{"compound": "amorphous As40La36Mg24 oxide", "method": "ML-r2SCAN", "remark": "a learned potential made the glass", "predicted E_gap (incl. tail states) [eV]": 3.9}
{"compound": "Lu2Pd2Bi(201) surface", "space_group": "P4/mbm", "method": "an ML model of the study of adsorption in HSE06+D4 (starting from r²SCAN's structures)", "hydrogen adsorption energy E_ads at the HSE06-D4 level [eV]": -0.6}
{"compound": "PrMnSiO5", "space_group": "P-1", "method": "ML-r²SCAN+U", "remark": "without LO-TO splitting", "highest optical phonon frequency at Γ [cm^-1]": 953}
{"compound": "Mn2Zr3S8", "space_group": "C2/m", "method": "ML-r2SCAN", "effective mass of electrons [m_0]": 0.7}